Predictions of a model fitted to DFT for materials that may not exist:

formula & method & interfacial energy σ [J/m2] \\
\hline
AlSb(110)/NbN interface & ML-r²SCAN & 0.2 \\